Estimates from a network trained on simulations

ZnO(10-10) covered by ScSn2 by ML-r2SCAN -> interfacial energy γ -2.63 J/m2
Ag(111)/1L WSe2 contact by ML-r2SCAN+rVV10 -> unrelaxed separation energy per unit area 0.64 J/m2